Approximate values: calculated results with some random noise added.

In the case of the Cl–vacancy pair moving on the O sublattice in cubic yttria (#206, bixbyite, +3 charge state), the migration barrier (in all three dimensions) from approximate DFT (r2SCAN) is 1.89 eV.
The electron barrier for Zr3Cu4Si2 on 4H-SiC(0001) (remark: this method failed its lab check), according to approximate r2SCAN with HSE06 band edges, is about 0.75 eV.
Density functional theory with approximate DFT (r2SCAN) puts the metastable transition level above valence band (-3/-4) for a complex of a Ti substitutional on Zr and a Zr vacancy defect in baddeleyite (zirconium dioxide) (remark: Ti_Zr–v_Zr can rearrange into a lower defect) at about 0.84 eV.
The hole barrier that approximate r2SCAN+rVV10 with HSE06 band edges assigns to single-layer SnSe contacted by TiTe2 (remark: this method failed a lab check: a barrier's change between two contacts, against spectra) is 0.3 eV.
Approximate HSE06+SOC | Zn0.625Cd0.375Te/Hg0.4375Cd0.5625S0.5625Se0.4375 on GaSb(001) | hole barrier from the first layer into the second | about 0.67 eV
Density functional theory with approximate hybrid DFT (HSE06) puts the binding energy (positive if they attract) (between neutral defects) for a complex of a C substitutional on O and a C substitutional on O in ferroelectric orthorhombic hafnia (remark: a level of C_O–C_O may be missing) at 5.10 eV.
Approximate hybrid DFT (HSE06) puts the transition level below conduction band (0/-1) for Au on Si's site next to interstitial vanadium (V, which isn't a vacancy) in diamond cubic Si (Fd-3m) at about 0.73 eV.
The work of separation for I-42d CdSiAs2(101) on Fm-3m MgO(100), according to approximate r2SCAN+rVV10, is about 0.0 J/m².
If approximate hybrid DFT (HSE06) is used for a complex of a N substitutional on O and a Sr substitutional on Zr in monoclinic zirconium dioxide, the resulting metastable transition level below conduction band (+2/+1) is 3.0 eV.
Based on approximate DFT (r2SCAN), the transition level above valence band (0/-1) for a complex of a substitutional Pt atom and interstitial O in silicon is estimated at 0.9 eV.
Note that the approximate r2SCAN+rVV10 work of separation for P42/mnm SnO2(110) on Pn-3m SiC2N4(110) is 0.01 J/m².
Result for In on Ga's site next to Si on As's site in zinc-blende GaAs (F-43m), approximate hybrid DFT (HSE06) level, binding energy (positive if they attract) (In_Ga(0) + Si_As(-1) → In_Ga–Si_As(-1)): -0.1 eV.
For AcBr3(11-20) on a Ca4As2O(001) substrate, we find the approximate r2SCAN+rVV10 with HSE06 band edges conduction offset (film less substrate) to be -0.49 eV.
